Output of a DFT surrogate for possibly hypothetical materials (not calculations)

Amm2 La<sub>4</sub>O<sub>4</sub>Se<sub>3</sub>(100) covered by C2/c CaAl<sub>4</sub>O<sub>7</sub>(100) by ML-r²SCAN+rVV10 with HSE06 band edges => hole barrier from CaAl<sub>4</sub>O<sub>7</sub> into La<sub>4</sub>O<sub>4</sub>Se<sub>3</sub> -2.20 eV
P-43m Cu3NbSe4(110) on I41/amd TiO2(112) by ML-r²SCAN+rVV10 with HSE06 band edges => hole barrier from Cu<sub>3</sub>NbSe<sub>4</sub> into TiO<sub>2</sub> 2.87 eV
P2/c MgWO4(110) on Fm-3m CaS(100), fit 2 by ML-r²SCAN+rVV10 with HSE06 band edges => hole barrier from MgWO<sub>4</sub> into CaS -2.86 eV
Fd-3m MgAl<sub>2</sub>O<sub>4</sub>(110) covered by Cmcm KCuO<sub>2</sub>(010) by ML-r²SCAN+rVV10 with HSE06 band edges => hole barrier from KCuO<sub>2</sub> into MgAl<sub>2</sub>O<sub>4</sub> 1.33 eV
Fm-3m SrTe(100) covered by Fm-3m Ar(111) by ML-r²SCAN+rVV10 with HSE06 band edges => hole barrier from Ar into SrTe -6.58 eV
Fm-3m LiF(100) covered by Pn-3m SiC<sub>2</sub>N<sub>4</sub>(110) by ML-r²SCAN+rVV10 with HSE06 band edges => hole barrier from SiC<sub>2</sub>N<sub>4</sub> into LiF 2.16 eV
I-42d CuGaS<sub>2</sub>(110) covered by Cmcm Sr<sub>2</sub>Ta<sub>2</sub>O<sub>7</sub>(010) by ML-r²SCAN+rVV10 with HSE06 band edges => hole barrier from Sr<sub>2</sub>Ta<sub>2</sub>O<sub>7</sub> into CuGaS<sub>2</sub> -2.94 eV
Ibam SiS2(010) on Fd-3m Si(110) by ML-r²SCAN+rVV10 with HSE06 band edges => hole barrier from SiS<sub>2</sub> into Si -1.78 eV
Fd-3m Si(110) covered by Pnma SrH<sub>2</sub>(100), coincidence cell 3 by ML-r²SCAN+rVV10 with HSE06 band edges => hole barrier from SrH<sub>2</sub> into Si -1.92 eV
Pmn2<sub>1</sub> Cu<sub>2</sub>ZnSiS<sub>4</sub>(010) covered by P-1 In<sub>4</sub>Sn<sub>3</sub>O<sub>12</sub>(001) by ML-r²SCAN+rVV10 with HSE06 band edges => hole barrier from In<sub>4</sub>Sn<sub>3</sub>O<sub>12</sub> into Cu<sub>2</sub>ZnSiS<sub>4</sub> -2.26 eV
P2<sub>1</sub>2<sub>1</sub>2<sub>1</sub> BeO<sub>2</sub>H<sub>2</sub>(011) covered by P6<sub>3</sub>/m LaBr<sub>3</sub>(11-20) by ML-r²SCAN+rVV10 with HSE06 band edges => hole barrier from LaBr<sub>3</sub> into BeO<sub>2</sub>H<sub>2</sub> 0.67 eV
Pnma LaInO3(001) on F-43m AlAs(110) by ML-r²SCAN+rVV10 with HSE06 band edges => hole barrier from LaInO<sub>3</sub> into AlAs -2.30 eV
P4<sub>2</sub>/nmc HfO<sub>2</sub>(001) covered by R-3m CdCN<sub>2</sub>(01-12), coincidence cell 3 by ML-r²SCAN+rVV10 with HSE06 band edges => hole barrier from CdCN<sub>2</sub> into HfO<sub>2</sub> 2.15 eV
R-3m Cs<sub>2</sub>O(0001) covered by Ia-3 In<sub>2</sub>O<sub>3</sub>(100) by ML-r²SCAN+rVV10 with HSE06 band edges => hole barrier from In<sub>2</sub>O<sub>3</sub> into Cs<sub>2</sub>O -2.38 eV
I4/mmm Ba2ZrO4(001) on F-43m BN(110) by ML-r²SCAN+rVV10 with HSE06 band edges => hole barrier from Ba<sub>2</sub>ZrO<sub>4</sub> into BN 0.49 eV
P42/mnm TiO2(110) on I-43m Li3NbO4(100) by ML-r²SCAN+rVV10 with HSE06 band edges => hole barrier from TiO<sub>2</sub> into Li<sub>3</sub>NbO<sub>4</sub> 0.48 eV
Pna2<sub>1</sub> ZnSiN<sub>2</sub>(010) covered by I4<sub>1</sub>/a SrMoO<sub>4</sub>(001) by ML-r²SCAN+rVV10 with HSE06 band edges => hole barrier from SrMoO<sub>4</sub> into ZnSiN<sub>2</sub> -1.81 eV
Cm ScAl<sub>3</sub>N<sub>4</sub>(010) [wurtzite (11-20)] covered by I-42d AgAlS<sub>2</sub>(103) by ML-r²SCAN+rVV10 with HSE06 band edges => hole barrier from AgAlS<sub>2</sub> into ScAl<sub>3</sub>N<sub>4</sub> 0.57 eV
Fm-3m KF(100) covered by Fd-3m C(100) by ML-r²SCAN+rVV10 with HSE06 band edges => hole barrier from C into KF 1.35 eV
Cmcm CaPtO<sub>3</sub>(110) covered by P6<sub>3</sub>/mmc GaSe(0001) by ML-r²SCAN+rVV10 with HSE06 band edges => hole barrier from GaSe into CaPtO<sub>3</sub> 0.20 eV
Pnma CaZrO3(010) on Pmc21 AlInN2(100) [wurtzite (11-20)] by ML-r²SCAN+rVV10 with HSE06 band edges => hole barrier from CaZrO<sub>3</sub> into AlInN<sub>2</sub> -1.74 eV
P6<sub>3</sub>cm YInO<sub>3</sub>(10-10) covered by Fm-3m K<sub>2</sub>S(111) by ML-r²SCAN+rVV10 with HSE06 band edges => hole barrier from K<sub>2</sub>S into YInO<sub>3</sub> 0.95 eV
Pm-3m KZnF<sub>3</sub>(100) covered by P4/nmm SmSF(001) by ML-r²SCAN+rVV10 with HSE06 band edges (remark: 4f levels left out) => hole barrier from SmSF into KZnF<sub>3</sub> 1.64 eV
Imma NiFe2O4(100) [spinel (110)] on I-42d CuBS2(110) by ML-r²SCAN+rVV10 with HSE06 band edges => hole barrier from NiFe<sub>2</sub>O<sub>4</sub> into CuBS<sub>2</sub> -0.80 eV